Formula & Symmetry & Functional & Speed of sound (transverse waves) [km s⁻¹] \\
\hline
CuSnCoCl$_6$ & C2/c & ML-r2SCAN+U & 1.9 \\